Estimates for ideal, clean interfaces

{"compound": "orthorhombic GaO2H (100)/orthorhombic PbCl2 (101) interface", "method": "ML-r2SCAN+rVV10", "work of separation [J/m²]": 0.4}
{"compound": "orthorhombic ZrPtGe (100)/fluorite-type PtIn2 (111) interface", "method": "ML-r2SCAN+rVV10", "work of separation [J/m²]": 2.6}
{"compound": "orthorhombic Cu2GeTe3 (121)/cubic NiAl (111) interface", "method": "ML-r2SCAN+rVV10", "work of separation [J/m²]": 2.2}
{"compound": "hexagonal Pm (0001)/cubic CdTe (111)B interface", "method": "ML-r2SCAN+rVV10", "remark": "this method failed a lab check: work of separation", "work of separation [J/m²]": 1.9}
{"compound": "cubic K2PtCl6 (100)/cubic SrF2 (111) interface", "method": "ML-r2SCAN+rVV10", "work of separation [J/m²]": 0.2}
{"compound": "tetragonal La2O2Te (103)/rhombohedral Ga2O3 (0001) interface", "method": "ML-r2SCAN+rVV10", "work of separation [J/m²]": 1.3}
{"compound": "Im-3m Ta(100) on P63/mmc V2AlC(0001)", "method": "ML-r2SCAN+rVV10", "work of separation [J/m²]": 4.5}
{"compound": "rhombohedral NiCl2 (0001)/zinc-blende BN (110) interface", "method": "ML-r2SCAN+rVV10", "work of separation [J/m²]": 0.3}
{"compound": "cubic V3Sn (100)/WC-type ZrTe (10-11) interface", "method": "ML-r2SCAN+rVV10", "work of separation [J/m²]": 2.9}
{"compound": "tetragonal TaRu (110)/tetragonal La2O2Te (101) interface", "method": "ML-r2SCAN+rVV10", "remark": "this method failed a lab check: work of separation", "work of separation [J/m²]": 1.6}
{"compound": "Ca (111)–Pd-terminated PdCoO2 (0001) (delafossite type) interface", "method": "ML-r2SCAN+rVV10", "remark": "this method has passed no lab check, and failed one on pairs that react", "work of separation [J/m²]": 3.5}
{"compound": "hexagonal Zr (0001)/rhombohedral Bi2Se3 (0001) interface", "method": "ML-r2SCAN+rVV10", "remark": "this method failed a lab check: work of separation", "work of separation [J/m²]": 2.5}
{"compound": "face-centered cubic Rh (111)/cubic SrCl2 (111) interface", "method": "ML-r2SCAN+rVV10", "remark": "this method failed a lab check: work of separation", "work of separation [J/m²]": 0.7}
{"compound": "hexagonal Hf2S (0001)/tetragonal AlInP2 (112) [zincblende (110)] interface", "method": "ML-r2SCAN+rVV10", "remark": "this method failed a lab check: work of separation", "work of separation [J/m²]": 2.8}
{"compound": "I-43d Cu15Si4(110) on Pm-3m TbZn(110)", "method": "ML-r2SCAN+rVV10", "work of separation [J/m²]": 2.8}
{"compound": "Im-3m W(111) on Im-3m Li(110)", "method": "ML-r2SCAN+rVV10", "work of separation [J/m²]": 2.5}
{"compound": "hexagonal Hf3Al3C5 (0001)/hexagonal Ti (10-10) interface", "method": "ML-r2SCAN+rVV10", "work of separation [J/m²]": 3.5}
{"compound": "FeB-type TiB (210)/hexagonal Hf2S (0001) interface", "method": "ML-r2SCAN+rVV10", "work of separation [J/m²]": 3.8}
{"compound": "PbFCl-type LaSF (101)/monoclinic Ba2ZnO3 (001) interface", "method": "ML-r2SCAN+rVV10", "work of separation [J/m²]": 1}
{"compound": "orthorhombic Ru2Si (010)/cubic Pd16S7 (110) interface", "method": "ML-r2SCAN+rVV10", "work of separation [J/m²]": 3.1}
{"compound": "Ti(0001) on HfC(110) (rock salt structure)", "method": "ML-r2SCAN+rVV10", "remark": "this method has passed no lab check, and failed one on pairs that react", "work of separation [J/m²]": 5.2}
{"compound": "Co2Si-type Ni2Ge (001)/tetragonal MoO2 (101) interface", "method": "ML-r2SCAN+rVV10", "work of separation [J/m²]": 2.3}
{"compound": "Fm-3m CaTe(100) on Fm-3m CaSe(100)", "method": "ML-r2SCAN+rVV10", "work of separation [J/m²]": 0.3}
{"compound": "cubic La (111)/tetragonal CuAl2 (101) interface", "method": "ML-r2SCAN+rVV10", "work of separation [J/m²]": 2.5}
{"compound": "trigonal Se (10-10)/rhombohedral CaPdF6 (01-12) interface", "method": "ML-r2SCAN+rVV10", "work of separation [J/m²]": 0.3}
{"compound": "face-centered cubic Pt (111)/hexagonal MnBi (10-10) interface", "method": "ML-r2SCAN+rVV10", "work of separation [J/m²]": 3}
{"compound": "tetragonal CoPt (001)/FeSi-type PdGa (100) interface", "method": "ML-r2SCAN+rVV10", "work of separation [J/m²]": 3.2}
{"compound": "cubic LaRu2 (100)/γ-Ca2GeO4 (010) interface", "method": "ML-r2SCAN+rVV10", "remark": "this method failed a lab check: work of separation", "work of separation [J/m²]": 1.5}
{"compound": "CsCl-type YbPd (111)/rhombohedral NaInSe2 (01-12) interface", "method": "ML-r2SCAN+rVV10", "remark": "this method failed a lab check: work of separation", "work of separation [J/m²]": 1.9}
{"compound": "Pm-3n V3Si(100) on P21/c TaON(11-1)", "method": "ML-r2SCAN+rVV10", "remark": "this method failed a lab check: work of separation", "work of separation [J/m²]": 2.6}
{"compound": "rhombohedral RbDyO2 (10-14)/cubic Cu3TaS4 (110) interface", "method": "ML-r2SCAN+rVV10", "work of separation [J/m²]": 1}
{"compound": "Fm-3m PaAs(100) on Fm-3m Cu(111)", "method": "ML-r2SCAN+rVV10", "work of separation [J/m²]": 2.2}